La2NiAl7 [I41md]
functional: ML-r2SCAN
luminous transmittance of a 10 nm thick film: 18.5 %